Ca₂SrN₂ [C2/m, No. 12], (100) facet by ML-r2SCAN+U -> surface energy 0.59 J/m2
Li₂ZrF₆(10-10) [P-31m]/CoAl₂O₄(110) [Fd-3m], lattice match 2 by ML-r2SCAN+rVV10 with HSE06 band edges -> valence offset (film less substrate) -4.65 eV
TaCu₁₇Zn₇Al₇ [F-43m, No. 216] by ML-r²SCAN -> energy of formation -0.14 eV/atom
Zr₂Nb₄In₃Ru₃ [C2/c, No. 15], migration of the niobium vacancy, path: the easiest by ML-r2SCAN on a learned potential's paths -> migration barrier 2.18 eV
Zr₂Ho₃ [Cmmm, No. 65], (010) facet by ML-r²SCAN -> work function 3.15 eV
amorphous Ga₁₃S₅₈Sb₁₃Si₁₆ by an ML model of a learned potential -> density 2.86 g/cm³
copper (Cu), dilute Ru dopant by ML-r²SCAN -> heat of solution from its element 1.06 eV
Ta8GaNi2As2 [P-1] by ML-r²SCAN -> plasma frequency 2.40 eV
amorphous Ca₀.₄Al₀.₃₅Ba₀.₂₅O₁.₁₇₅ by ML-r2SCAN with HSE06's shift (remark: a learned potential made the glass; this method failed a lab check) -> estimated Tauc gap 4.79 eV
BiRh2Cl3O3 [P-3] by ML-HSE -> estimated band gap 2.54 eV
Fe(110)/In₂O₃(01−12) (corundum structure) stack by ML-r2SCAN+rVV10 (remark: this method failed a lab check) -> work of separation 2.49 J/m²
AlCr on top of a-SiO₂ by ML-r²SCAN (remark: a learned potential made the glass; this method failed a lab check) -> effective work function 3.89 eV
amorphous Co64Fe21B15 by ML-r²SCAN (remark: a learned potential made the glass; the modulus is about 15% above a fully relaxed glass's) -> Young's modulus 169 GPa
bcc chromium metal, dilute Zn dopant by ML-r²SCAN -> heat of solution from its element 0.48 eV
Rb₂Tl₂Hf₅O₁₂ [P-3, No. 147] by ML-r2SCAN+rVV10 -> mean electron mass 1.10 m_e
gallium sesquisulfide (Ga₂S₃) [Imm2, No. 44], copper on the gallium site, under the most favorable growth conditions for the defect by ML-r2SCAN with HSE06 band edges (remark: further charges may be stable) -> formation energy with Fermi level in mid gap 0.43 eV
amorphous Si50Ta50 oxynitride with 24% N by ML-r²SCAN (remark: a learned potential made the glass) -> formation energy -2.39 eV/atom
monolayer ZrS3 on PdBi2 by ML-r2SCAN+rVV10 -> unrelaxed work of separation 0.36 J/m²
Ra₄IrO₆ [Amm2, No. 38], migration of the oxygen vacancy, path: the easiest by ML-r2SCAN on a learned potential's paths -> migration barrier 1.25 eV
amorphous Te41Nb36Ti23 oxide by ML-r2SCAN+rVV10 (remark: a learned potential made the glass) -> Young's modulus 65 GPa
YCo₂PdC [Cmcm, No. 63] by ML-r²SCAN -> energy of formation -0.27 eV/atom
W(110)/Ti-terminated CaTiO₃(010) (orthorhombic perovskite type) stack by ML-r2SCAN+rVV10 with HSE06 band edges -> electron barrier 0.34 eV
Ca2NbPd2 [Immm], (013) surface by ML-GGA-PBEsol -> surface energy 1.11 J/m2
amorphous Zr86Pb9Ti5 oxide by ML-r2SCAN with HSE06's shift (remark: a learned potential made the glass; this method failed a lab check) -> estimated Tauc gap 4.39 eV